{"formula": "CsAlAs", "sg": "#71", "xc": "ML-r2SCAN+rVV10", "bulk modulus [GPa]": 19.3}